Estimated by a model fitted to DFT

Task: estimate the ML-estimated HSE06 hybrid DFT result for Na_{i}-Ag_{Hf} in hafnon (HfSiO4) (remark: shallow levels aren't counted).
Answer: trap level E_t − E_v (0/+1) 0.23 eV

Task: estimate the surrogate HSE06 hybrid DFT result for O_{P}-As_{In} in InP (remark: shallow levels aren't counted).
Answer: trap level E_t − E_v (-1/0) 1.31 eV

Task: estimate the ML-HSE06 hybrid DFT result for Cl_{i}-Li_{W} in 2H-WSe2 [P63/mmc].
Answer: binding energy ((Li_{W}-Cl_{i}) (q = -1) formed from Li_{W} (q = -2) + Cl_{i} (q = +1), positive if bound) 2.02 eV

Q: What does surrogate HSE06 hybrid DFT give for In_{Zr}-Hf_{Zr} in m-ZrO2?
A: The binding energy ((Hf_{Zr}-In_{Zr}) (q = +1) formed from Hf_{Zr} (q = 0) + In_{Zr} (q = +1), positive if bound) is -0.02 eV.